Chapter 3 focuses on Sr2NaClO6, with an ML-estimated highest phonon frequency of 898 cm-1.

Re: ML-estimated highest zone-centre phonon frequency of K2HfBr6
It's 228 cm-1.

Room-temperature ML-estimated highest phonon frequency of Tl$_{0.95}$Ag$_{0.05}$NiO$_3$: 632 wavenumbers